Machine-learning estimates, not calculations

When a vacancy of O next to interstitial Fe in rock-salt MgO is calculated with ML-estimated HSE06, the binding energy of the +1 complex is 1.06 eV.